Rough figures, taken from calculations and perturbed at random

With approximate HSE, we obtain for interstitial H complexed with a Hf atom occupying an Al lattice site in corundum (Al₂O₃) a transition level above valence band (0/-1) of 7.78 eV.

Calculations on H hopping between interstitial positions in GaN (gallium nitride) (q = +1) with approximate r²SCAN yield a migration barrier (within the (0 0 1) plane) of 1.04 eV.

Calculations on a P atom occupying a Si lattice site complexed with a C-on-Si antisite defect in 4H-SiC in P6₃mc with approximate HSE yield a binding energy (positive if they attract) (Fermi level at the conduction band's bottom) of 0.27 eV.

With approximate r²SCAN, we obtain for the Si–vacancy pair moving on the Pt sublattice in Pt (remark: The final single points moved r2SCAN's barrier by -0.10 eV, so it depends on the k-points, or on which electronic state a run finds) a migration barrier (in all three dimensions) of 0.42 eV.

With approximate HSE, we obtain for a Nb atom occupying a Zr lattice site complexed with a C atom occupying an O lattice site in monoclinic ZrO₂ (remark: C_O–Nb_Zr(+7) may not be converged; C_O(+6) may not be converged) a binding energy (positive if they attract) (C_O(+6) + Nb_Zr(+1) → C_O–Nb_Zr(+7)) of -0.91 eV.

Calculations on C on O's site next to interstitial Cu in monoclinic HfO2 in P21/c with approximate HSE (remark: the host may rearrange around C_O–Cu_i(-3); a level of C_O–Cu_i may be missing) yield a transition level above valence band (-1/-3) of 5.46 eV.

Calculations on interstitial O complexed with a C atom occupying a N lattice site in β-Si₃N₄ with approximate HSE (remark: the host may rearrange around O_i(-2)) yield a binding energy (positive if they attract) (Fermi level at mid-gap) of 1.77 eV.

With approximate HSE, we obtain for interstitial Li complexed with a S atom occupying an O lattice site in β-Ga₂O₃ in C2/m (remark: S_O–Li_i(+5) may not be converged; S_O(+4) may not be converged; the host may rearrange around S_O(+4)) a binding energy (positive if they attract) (S_O(+4) + Li_i(+1) → S_O–Li_i(+5)) of -0.95 eV.

Calculations on the C–vacancy pair in Si with approximate HSE yield a binding energy (positive if they attract) (C_Si(0) + v_Si(-1) → C_Si–v_Si(-1)) of 0.61 eV.

Calculations on interstitial H complexed with a Hf atom occupying a Si lattice site in quartz (SiO₂) in P3₂21 with approximate HSE yield a transition level above valence band (+1/-1) of 5.01 eV.

Calculations on the Al vacancy complexed with a B atom occupying an Al lattice site in AlN (aluminum nitride) with approximate HSE (remark: B_Al–v_Al can rearrange into a lower defect) yield a transition level above valence band (-1/-2) of 2.34 eV.

With approximate HSE, we obtain for Al on Hf's site next to Sr on Hf's site in HfZrO4 in Pc (an ordered alloy) a binding energy (positive if they attract) (Al_Hf(-1) + Sr_Hf(-2) → Al_Hf–Sr_Hf(-3)) of 0.23 eV.

Calculations on an O atom occupying a S lattice site complexed with a N atom occupying a S lattice site in 2H-MoS₂ in P6₃/mmc with approximate HSE yield a binding energy (positive if they attract) (N_S(-1) + O_S(0) → N_S–O_S(-1)) of 0.1 eV.

Calculations on Mg on Al's site in rhombohedral LaAlO3 in R-3c with approximate HSE yield a transition level above valence band (0/-1) of 0.36 eV.

Calculations on interstitial H complexed with the O vacancy in hexagonal La₂O₃ in P-3m1 with approximate HSE yield a transition level above valence band (-2/-3) of 4.91 eV.

Calculations on F on O's site next to N on O's site in rutile SnO2 in P42/mnm with approximate HSE (remark: F_O–N_O(+6) can rearrange into a lower defect; F_O–N_O(+6) may not be converged; the host may rearrange around F_O–N_O(+6); N_O(+5) can rearrange into a lower defect; N_O(+5) may not be converged; the host may rearrange around N_O(+5)) yield a binding energy (positive if they attract) (F_O(+1) + N_O(+5) → F_O–N_O(+6)) of -0.76 eV.